{"formula": "VSb2O5", "sg": "C2/c, No. 15", "xc": "ML-r²SCAN+U", "remark": "without LO-TO splitting", "highest optical phonon frequency at Γ [1/cm]": 943}